Surrogate-model predictions

Nb2Se(001) [C2/m] on Sr3GeO(010) [Pnma] was studied in ML-estimated r2SCAN+rVV10 (remark: this method failed a lab check: work of separation), where its work of interfacial separation equals 1.17 J m⁻².
CuPd(110) on Pd-ended PdCoO2(0001) (delafossite structure) was studied in ML-estimated r2SCAN+rVV10 (remark: this method has passed no lab check, and failed one on pairs that react), where its work of separation (WoS) equals 4.18 J m⁻².
Pt2B(0001) [P63/mmc] on Li2PdO2(011) [Immm] was studied in ML-estimated r2SCAN+rVV10 (remark: this method failed a lab check: work of separation), where its work of interfacial separation equals 1.24 J m⁻².
Within ML-estimated r2SCAN+rVV10, Na2O(110) [Fm-3m] on CaF2(110) [Fm-3m] is found to have a work of interfacial separation of 1.55 J m⁻².
R-3m Ba3P2O8(0001) on Pn-3m SiC2N4(111) was studied in ML-estimated r2SCAN+rVV10, where its work of interfacial separation equals 1.04 J m⁻².
Bi4Se3(0001) [R-3m] on Rb2HgO2(101) [I4/mmm] was studied in ML-estimated r2SCAN+rVV10 (remark: this method failed a lab check: work of separation), where its work of interfacial separation equals 0.22 J m⁻².
In(101) [I4/mmm] on CaMg2N2(10-11) [P-3m1] was studied in ML-estimated r2SCAN+rVV10 (remark: this method failed a lab check: work of separation), where its work of interfacial separation equals 0.84 J m⁻².
I4/mmm Hf3Te2(001) on P6/mmm NbB2(0001) was studied in ML-estimated r2SCAN+rVV10, where its work of interfacial separation equals 2.06 J m⁻².
Within ML-estimated r2SCAN+rVV10, La(111) on Y2Si2O7(111) (thortveitite structure) (remark: this method failed a lab check: a work of adhesion's change between two substrates) is found to have a work of separation (WoS) of 1.27 J m⁻².
Mo3Te4(01-12) [R-3] on TbZn(110) [Pm-3m] was studied in ML-estimated r2SCAN+rVV10, where its work of interfacial separation equals 1.83 J m⁻².
Within ML-estimated r2SCAN+rVV10, La(111)/ZrSiO4(100) (zircon type) (remark: this method failed a lab check: a work of adhesion's change between two substrates) is found to have a work of separation (WoS) of 1.56 J m⁻².
Within ML-estimated r2SCAN+rVV10, Pt(001)/ZnF2(110) (rutile type) (remark: this method failed a lab check: a work of adhesion's change between two substrates) is found to have a work of separation (WoS) of 0.63 J m⁻².
RbNdO2(0001) [R-3m] on Ag3PS4(010) [Pmn21] was studied in ML-estimated r2SCAN+rVV10, where its work of interfacial separation equals 0.5 J m⁻².
TiRe(110) [Pm-3m] on In(101) [I4/mmm] was studied in ML-estimated r2SCAN+rVV10, where its work of interfacial separation equals 3.05 J m⁻².
Nb5Se4(110) [I4/m] on Au(110) [Fm-3m] was studied in ML-estimated r2SCAN+rVV10, where its work of interfacial separation equals 1.38 J m⁻².
Ta5N6(0001) [P63/mcm] on Ga(001) [Cmce] was studied in ML-estimated r2SCAN+rVV10, where its work of interfacial separation equals 2.48 J m⁻².
Within ML-estimated r2SCAN+rVV10, Sn(100)/Y2Si2O7(110) (thortveitite type) (remark: this method failed a lab check: a work of adhesion's change between two substrates) is found to have a work of separation (WoS) of 0.48 J m⁻².
I41md NbAs(103) on R-3m RbSmSe2(10-14) was studied in ML-estimated r2SCAN+rVV10 (remark: this method failed a lab check: work of separation), where its work of interfacial separation equals 0.57 J m⁻².
RbYS2(11-20) [R-3m] on BaO(100) [Fm-3m] was studied in ML-estimated r2SCAN+rVV10, where its work of interfacial separation equals 0.71 J m⁻².
Ca3BiN(110) [Pm-3m] on Li2CN2(101) [I4/mmm] was studied in ML-estimated r2SCAN+rVV10, where its work of interfacial separation equals 0.45 J m⁻².
CuInSe2(110) [I-42d] on Si2CN4(100) [Aea2] was studied in ML-estimated r2SCAN+rVV10, where its work of interfacial separation equals 0.57 J m⁻².
HoTe(100) [Fm-3m] on NbC(100) [Fm-3m] was studied in ML-estimated r2SCAN+rVV10, where its work of interfacial separation equals 1.31 J m⁻².
Within ML-estimated r2SCAN+rVV10, CoAl(110) on BaF2(111) (fluorite structure) (remark: this method failed a lab check: a work of adhesion's change between two substrates) is found to have a work of separation (WoS) of 0.56 J m⁻².
Within ML-estimated r2SCAN+rVV10, V3B4(001) [Immm] on YPtSb(100) [F-43m] (remark: this method failed a lab check: work of separation) is found to have a work of interfacial separation of 2.82 J m⁻².
Cr3C2(001) [Pnma] on VNi3(001) [I4/mmm] was studied in ML-estimated r2SCAN+rVV10, where its work of interfacial separation equals 5.63 J m⁻².
Within ML-estimated r2SCAN+rVV10, Ca3SiO(001) [Pnma] on Th3Sb4(110) [I-43d] is found to have a work of interfacial separation of 1.22 J m⁻².
Within ML-estimated r2SCAN+rVV10, Fe2B(211) [I4/mcm] on VRh3(110) [Pm-3m] is found to have a work of interfacial separation of 4.78 J m⁻².
Within ML-estimated r2SCAN+rVV10, Re(0001) on LiF(110) (rock salt structure) (remark: this method failed a lab check: a work of adhesion's change between two substrates) is found to have a work of separation (WoS) of 0.59 J m⁻².
Within ML-estimated r2SCAN+rVV10, SrMg(110) [Pm-3m] on TmAu(110) [Pm-3m] is found to have a work of interfacial separation of 1.57 J m⁻².
NbSi2(0001) [P6222] on BaSiO3(001) [P212121] was studied in ML-estimated r2SCAN+rVV10 (remark: this method failed a lab check: work of separation), where its work of interfacial separation equals 0.84 J m⁻².
Within ML-estimated r2SCAN+rVV10, Pb(100) [Fm-3m] on BaGeF6(01-12) [R-3m] (remark: this method failed a lab check: work of separation) is found to have a work of interfacial separation of 0.36 J m⁻².
Within ML-estimated r2SCAN+rVV10, IrSi(011) [Pnma] on MnAl(001) [P4/mmm] is found to have a work of interfacial separation of 3.49 J m⁻².